Values estimated by a neural network for known or invented materials:

In2Ag3MgY3 (space group Amm2, #38), neutral Mg-site vacancy, Mg-rich growth conditions | ML-r²SCAN | E_form: 1.52 eV
amorphous As73Sc27 oxynitride with 13% N | an ML model of a learned potential | dens.: 3.92 g/cm³